Li4Sr2MgSi2N6 (C2/m), N monovacancy; ML-DD-RSH-CAM (remark: further charges may be stable); (0/-) thermodynamic transition level above the valence band edge: 4.25 eV
Rb3Nb3Ag2Se9S2 (P-1), Se monovacancy; ML-DD-RSH-CAM (remark: further charges may be stable); (0/-) thermodynamic transition level above the valence band edge: 1.99 eV
PtO2N2 (R-3m), F dopant on an O site; ML-HSE06 hybrid DFT (remark: further charges may be stable); (0/-) thermodynamic transition level above the valence band edge: 2.74 eV
scheelite LaNbO4, N dopant on an O site; ML-r²SCAN with HSE06 band edges (remark: further charges may be stable); (0/-) thermodynamic transition level above the valence band edge: 2.03 eV
langasite-type Ca3Ga3NbSi2O14, Si monovacancy; ML-HSE06 hybrid DFT (remark: further charges may be stable); (0/-) thermodynamic transition level above the valence band edge: 2.63 eV
C18H6F6P2O4 (P21/c), O vacancy; ML-HSE06 hybrid DFT (remark: further charges may be stable); (0/-) thermodynamic transition level above the valence band edge: 3.38 eV
As2Se2S (C2/m), Ge dopant on an As site; ML-r²SCAN+rVV10 with HSE06 band edges (remark: further charges may be stable); (0/-) thermodynamic transition level above the valence band edge: 0.28 eV
LaCaAsSe (P4/nmm), Au dopant on a La site; ML-HSE06 hybrid DFT (remark: further charges may be stable); (0/-) thermodynamic transition level above the valence band edge: 0.25 eV
Hf2Pd2AlSb (I-42d), Rh dopant on a Sb site; ML-r²SCAN with HSE06 band edges (remark: further charges may be stable); (0/-) thermodynamic transition level above the valence band edge: 0.31 eV
Ba2LaTa3O11 (P-1), Mo dopant on a Ta site; ML-r²SCAN with HSE06 band edges (remark: further charges may be stable); (0/-) thermodynamic transition level above the valence band edge: 3.98 eV
BaGeO3 (C2/c), Ga dopant on a Ge site; ML-r²SCAN with HSE06 band edges (remark: further charges may be stable); (0/-) thermodynamic transition level above the valence band edge: 1.63 eV
CaMnHf2Se6 (C2/m), V on Mn's site; ML-DD-RSH-CAM (remark: further charges may be stable); (0/-) thermodynamic transition level above the valence band edge: 1.89 eV
MgSn(BS3)2 (R-3), P on S's site; ML-r²SCAN with HSE06 band edges (remark: further charges may be stable); (0/-) thermodynamic transition level above the valence band edge: 1.40 eV
Cu6Zn3Sn3Se4S8 (Cm), B dopant on a Sn site; ML-HSE06 hybrid DFT (remark: further charges may be stable); (0/-) thermodynamic transition level above the valence band edge: 0.04 eV
BaGa4O7 (Pmn21), K on Ba's site; ML-r²SCAN with HSE06 band edges (remark: further charges may be stable); (0/-) thermodynamic transition level above the valence band edge: 1.39 eV
LuMgGaS4 (Imma), S monovacancy; ML-r²SCAN with HSE06 band edges (remark: further charges may be stable); (0/-) thermodynamic transition level above the valence band edge: 1.95 eV